Machine-learning estimates, not calculations

At the surrogate HSE06 hybrid DFT level, the In-vacancy pair (In<sub>Hf</sub>–V<sub>Hf</sub>) in o-HfO<sub>2</sub> [Pca2<sub>1</sub>, no. 29] shows a binding energy (positive if they attract) (In_Hf(-1) + v_Hf(-2) → In_Hf–v_Hf(-3)) of -0.06 eV.

According to ML-predicted HSE06 hybrid DFT, the Al-Na pair (Al<sub>Si</sub>–Na<sub>Si</sub>) in α-quartz SiO<sub>2</sub> has a binding energy (positive if they attract) (Al_Si(-1) + Na_Si(+1) → Al_Si–Na_Si(0)) of 1.88 eV.

At the ML-r2SCAN meta-GGA level, Si-vacancy-assisted migration of Si-site Cr in 4H-SiC (q = +1) shows a migration barrier of 5.36 eV.

According to surrogate HSE06 hybrid DFT, the Y-Mn pair (Y<sub>Al</sub>–Mn<sub>i</sub>) in theta-Al<sub>2</sub>O<sub>3</sub> [C2/m, no. 12] (remark: shallow levels aren't counted) has a transition level above valence band (+2/+1) of 2.76 eV.

At the ML-estimated r2SCAN meta-GGA level, N interstitial migration in tetragonal ZrO<sub>2</sub> (q = -1) shows a migration barrier of 1.11 eV.

According to ML-HSE06 hybrid DFT, the As-Be pair (As<sub>Ga</sub>–Be<sub>Ga</sub>) in zinc-blende GaAs [F-43m, no. 216] (remark: shallow levels aren't counted) has a transition level above valence band (+1/0) of 0.71 eV.

At the surrogate HSE06 hybrid DFT level, the As-Sb pair (As<sub>Ga</sub>–Sb<sub>Ga</sub>) in monoclinic Ga<sub>2</sub>O<sub>3</sub> shows a binding energy (positive if they attract) (As_Ga(0) + Sb_Ga(+2) → As_Ga–Sb_Ga(+2)) of 0.26 eV.

At the ML-estimated HSE06 hybrid DFT level, the Mg-Mg pair (Mg<sub>Hf</sub>–Mg<sub>Zr</sub>) in ordered Hf<sub>0.5</sub>Zr<sub>0.5</sub>O<sub>2</sub> [Pc, no. 7] (atomically ordered alloy) shows a binding energy (positive if they attract) (between neutral defects) of 1.54 eV.

According to ML-estimated HSE06 hybrid DFT, the C-Ti pair (C<sub>N</sub>–Ti<sub>B</sub>) in h-BN [P6<sub>3</sub>/mmc, no. 194] has a binding energy (positive if they attract) (between neutral defects) of 2.41 eV.

According to surrogate HSE06 hybrid DFT, Zr on Si's site next to a vacancy of Si in diamond cubic Si [Fd-3m] has a binding energy (positive if they attract) (Zr_Si(0) + v_Si(-1) → Zr_Si–v_Si(-1)) of 1.9 eV.

At the ML-HSE06 hybrid DFT level, the C-Cu pair (C<sub>N</sub>–Cu<sub>i</sub>) in α-GaN (remark: shallow levels aren't counted) shows a transition level above valence band (+1/0) of 1.04 eV.